ML-RPBE gives a (0001) slab of Co8TaSc3 [R3m] an adsorption energy of H by RPBE of -0.66 eV.
an ML model of the study of adsorption in HSE06+D4 (starting from r²SCAN's structures) gives a (1 1 1) slab of Pd20In3Hf3 [C2/m] an adsorption energy of CO by HSE06+D4 of -1.91 eV.
ML-RPBE gives a (11-23) slab of TiZrGe2 [R-3m] an adsorption energy of S by RPBE of -1.36 eV.
ML-RPBE gives the (100) surface of CeY2In3O9 [Pnma] an adsorption energy of NH3 by RPBE of -0.87 eV.
ML-RPBE gives the (103) surface of Hf2BaP [Immm] an adsorption energy of C by RPBE of 0.85 eV.
ML-DFT (r2SCAN) predicts that a (11-20) slab of Fe5Mn5Ge2 [P3m1] has an adsorption energy of O by r2SCAN of -1.55 eV.
an ML model of the study of adsorption in HSE06 (starting from r²SCAN's structures) gives a (0 0 1) slab of AlPtSc2S [P4/nmm] an adsorption energy of OH by HSE06 of -0.49 eV.
an ML model of the study of adsorption in HSE06 (starting from r²SCAN's structures) gives a (1 0 0) slab of Ru5Sn14Fe15 [Im-3] an adsorption energy of H by HSE06 of -0.58 eV.
ML-RPBE predicts that a (0001) slab of Ga2MgSe2 [R-3m] has an adsorption energy of H by RPBE of 1.37 eV.
ML-RPBE gives a (10-10) slab of RuAl5Sb3 [P6_3/mcm] an adsorption energy of CO by RPBE of -0.56 eV.
ML-DFT (r2SCAN) gives the (01-13) surface of Y2GdO3 [P-3m1] an adsorption energy of F by r2SCAN of -3.27 eV.
an ML model of the study of adsorption in HSE06 (starting from r²SCAN's structures) predicts that a (0 4 1) slab of Ta2MnSrN4 [Cmcm] has an adsorption energy of O by HSE06 of -1.71 eV.
ML-DFT (r2SCAN) predicts that a (0 1 1) slab of AlB [P2/m] has an adsorption energy of C by r2SCAN of 2.51 eV.
ML-RPBE predicts that the (110) surface of In2Te2S [I41md] has an adsorption energy of O by RPBE of 1.35 eV.
ML-RPBE predicts that a (1 1 0) slab of CuCeZnS4 [I-4] has an adsorption energy of H by RPBE of -0.34 eV.
an ML model of the study of adsorption in HSE06 (starting from r²SCAN's structures) predicts that a (1 0 4) slab of Hf2AlO3 [P-1] has an adsorption energy of O by HSE06 of -2.28 eV.
an ML model of the study of adsorption in HSE06 (starting from r²SCAN's structures) gives a (0 0 1) slab of ZnSiMoS6 [P-42_1m] an adsorption energy of OH by HSE06 of 1.64 eV.
ML-RPBE gives a (0 1 0) slab of SnRh3Mn2 [Cmmm] an adsorption energy of Cl by RPBE of -1.01 eV.
ML-RPBE gives a (2 0 1) slab of GaMg8Lu3B4O20 [Pbam] an adsorption energy of O by RPBE of 1.92 eV.
an ML model of the study of adsorption in HSE06 (starting from r²SCAN's structures) gives a (0 1 0) slab of TaZrSr2O6 [C2/m] an adsorption energy of H by HSE06 of -0.64 eV.
ML-DFT (r2SCAN) gives a (0001) slab of PdAg3CuY2 [P-3] an adsorption energy of O by r2SCAN of -1.75 eV.
ML-DFT (r2SCAN) gives the (111) surface of Sc3InP [Pm-3m] an adsorption energy of CO by r2SCAN of -2.51 eV.
an ML model of the study of adsorption in HSE06 (starting from r²SCAN's structures) predicts that a (0 0 1) slab of CuNiZr2 [Pm] has an adsorption energy of H by HSE06 of -0.95 eV.
an ML model of the study of adsorption in HSE06+D4 (starting from r²SCAN's structures) predicts that a (0 1 0) slab of GaPt3La4 [Pmm2] has an adsorption energy of CO by HSE06+D4 of -1.73 eV.